Surrogate-model predictions

According to ML-estimated r²SCAN+rVV10, a holmium(0001)/titanium silicon carbide (0001) junction has a work of separation of 3.8 J/m².
At the ML-estimated r²SCAN+rVV10 level, P6/mmm CoSn(20-21) on Immm Sr2PdO3(001) (remark: this method failed a lab check: work of separation) shows a work of separation of 0.8 J/m².
According to ML-estimated r²SCAN+rVV10, a manganese antimonide (10-10)/CaTi$_{2}$O$_{4}$(010) junction has a work of separation of 1.2 J/m².
According to ML-estimated r²SCAN+rVV10, a scandium monogermanide (111)/Ta$_{2}$Te$_{3}$(20-1) junction has a work of separation of 0.7 J/m².
According to ML-estimated r²SCAN+rVV10, a silicon ditelluride (01-11)/Ti$_{3}$AlC(100) junction has a work of separation of 2.1 J/m².
According to ML-estimated r²SCAN+rVV10, P6/mmm TiB2(0001) on 4H SiC(0001)A (remark: this method failed a lab check: work of separation) has a work of separation of 5.6 J/m².
At the ML-estimated r²SCAN+rVV10 level, a ruthenium diphosphide (010)/silver sulfate (001) junction shows a work of separation of 1.5 J/m².
According to ML-estimated r²SCAN+rVV10, Pb(001) on TaC(110) (rock salt structure) (remark: this method has passed no lab check, and failed one on pairs that react) has a work of separation of 2.1 J/m².
At the ML-estimated r²SCAN+rVV10 level, a tantalum digermanide (0001)/indium germanate (010) junction (remark: this method failed a lab check: work of separation) shows a work of separation of 1.9 J/m².
According to ML-estimated r²SCAN+rVV10, an indium(001)/cobalt disilicide (111) junction has a work of separation of 1.8 J/m².
According to ML-estimated r²SCAN+rVV10, I4/m Nb21S8(100) on P4/mbm Nb3B2(110) has a work of separation of 4.2 J/m².
At the ML-estimated r²SCAN+rVV10 level, R-3m NaScO2(10-14) on P-3m1 ZrS2(0001) shows a work of separation of 0.4 J/m².
At the ML-estimated r²SCAN+rVV10 level, R-3m Sb(0001) on P-3m1 Hf2N2S(0001) (remark: this method failed a lab check: work of separation) shows a work of separation of 0.4 J/m².
According to ML-estimated r²SCAN+rVV10, a V$_{2}$B$_{3}$(010)/indium nitride (11-20) junction (remark: this method failed a lab check: work of separation) has a work of separation of 3.1 J/m².
According to ML-estimated r²SCAN+rVV10, Im-3m V(100) on P63/mmc Mg(10-10) has a work of separation of 2.3 J/m².
According to ML-estimated r²SCAN+rVV10, the hafnium germanate (112)–ruthenium(0001) interface (remark: this method failed a lab check: a work of adhesion's change between two substrates) has a work of separation of 2.1 J/m².
According to ML-estimated r²SCAN+rVV10, a copper gallium diselenide (110)/aluminum arsenide (100) junction has a work of separation of 0.9 J/m².
At the ML-estimated r²SCAN+rVV10 level, a triiron silicide (110)/bismuth(0001) junction shows a work of separation of 1.1 J/m².
At the ML-estimated r²SCAN+rVV10 level, Cmcm YSi(010) on P63/mcm Ti5Si3(10-11) shows a work of separation of 2.6 J/m².
According to ML-estimated r²SCAN+rVV10, a body-centered cubic tungsten(100)/ZrCoBi(100) junction (remark: this method failed a lab check: work of separation) has a work of separation of 3.7 J/m².
At the ML-estimated r²SCAN+rVV10 level, a calcium telluride (100)/Ca$_{4}$As$_{2}$O(001) junction shows a work of separation of 1.1 J/m².
According to ML-estimated r²SCAN+rVV10, P63/mmc Ti2InN(0001) on F-43m ZnSe(111)B (remark: this method failed a lab check: work of separation) has a work of separation of 3.1 J/m².
According to ML-estimated r²SCAN+rVV10, the TaN-terminated tungsten carbide-type tantalum nitride (10−11)–platinum(001) interface (remark: this method has passed no lab check, and failed one on pairs that react) has a work of separation of 4.1 J/m².
At the ML-estimated r²SCAN+rVV10 level, an aluminum antimonide (100)/magnesium fluoride (100) junction shows a work of separation of 0.4 J/m².
According to ML-estimated r²SCAN+rVV10, a scandium arsenide (100)/lithium bromide (100) junction (remark: this method failed a lab check: work of separation) has a work of separation of 0.8 J/m².
According to ML-estimated r²SCAN+rVV10, a nickel oxide (100)/magnesium metagermanate (110) junction has a work of separation of 1 J/m².
According to ML-estimated r²SCAN+rVV10, a barium orthoplumbate (110)/Ca$_{4}$P$_{2}$O(001) junction has a work of separation of 1.2 J/m².
At the ML-estimated r²SCAN+rVV10 level, a titanium nitride (100)/tantalum diboride (10-12) junction shows a work of separation of 3.4 J/m².
At the ML-estimated r²SCAN+rVV10 level, a lanthanum monoselenide (100)/aluminum nitride (10-10) junction (remark: this method failed a lab check: work of separation) shows a work of separation of 1.2 J/m².
At the ML-estimated r²SCAN+rVV10 level, a Ti$_{3}$O(0001)/zinc(0001) junction shows a work of separation of 3.1 J/m².
At the ML-estimated r²SCAN+rVV10 level, a sodium chloride (110)/lithium bromide (110) junction shows a work of separation of 0.8 J/m².
According to ML-estimated r²SCAN+rVV10, an InGaN$_{2}$(010) [wurtzite (10-10)]/barium iodide (101) junction has a work of separation of 0.8 J/m².